ML-DFT (r2SCAN) gives a neutral O monovacancy (V_O) in Ga2O3 (gallium oxide) (space group Pnma) (under oxygen-rich conditions) a formation enthalpy of 4.38 eV.
ML-r²SCAN+U predicts that a neutral Na monovacancy (V_Na) in Na2CaHfO4 (sodium calcium hafnium oxide) (space group P2/m) (under sodium-rich conditions) has a formation enthalpy of 4.56 eV.
ML-DFT (r2SCAN) predicts that a neutral Ga monovacancy (V_Ga) in Sc-In-Ga-Ni compound Sc3In12Ga7Ni4 (space group P2/m) (under gallium-rich conditions) has a formation enthalpy of 0.27 eV.
ML-DFT (r2SCAN) predicts that a neutral N monovacancy (V_N) in Mg2PN3 (space group Cmc2_1) (under nitrogen-rich conditions) has a formation enthalpy of 4.49 eV.
ML-DFT (r2SCAN) gives a neutral O monovacancy (v_O) in Cs2MgV3Ni2O16 (space group P-42m) (under oxygen-rich conditions) a formation enthalpy of -0.16 eV.
ML-r²SCAN+rVV10 gives a neutral S monovacancy (V_S) in Al5Zn3Cr5Cd2S20 (space group R3) (under sulfur-rich conditions) a formation enthalpy of 2.98 eV.
ML-DFT (r2SCAN) gives a neutral Pd monovacancy (V_Pd) in Nb-Pd-Ag compound NbPd6Ag (space group Cmmm) (under palladium-rich conditions) a formation enthalpy of 1.45 eV.
ML-DFT (r2SCAN) predicts that a neutral O monovacancy (v_O) in Ba6V3TaO16 (barium vanadium tantalum oxide) (space group R3m) (under oxygen-rich conditions) has a formation enthalpy of 5.10 eV.
ML-DFT (r2SCAN) gives a neutral Hf vacancy in Hf12TaO7 (space group R-3) (Hf-rich) a formation enthalpy of 2.23 eV.
ML-DFT (r2SCAN) gives a neutral Zr monovacancy (V_Zr) in Sc-Zr-Pd compound ScZrPd3 (space group C2/m) (under zirconium-rich conditions) a formation enthalpy of 2.68 eV.
ML-r²SCAN+rVV10 predicts that a neutral S monovacancy (V_S) in TlMnAs3S6 (space group P31c) (under sulfur-rich conditions) has a formation enthalpy of 1.24 eV.
ML-DFT (r2SCAN) predicts that a neutral O monovacancy (V_O) in BaSr3Pt4O12 (barium strontium platinum oxide) (space group P-1) (under oxygen-rich conditions) has a formation enthalpy of 2.05 eV.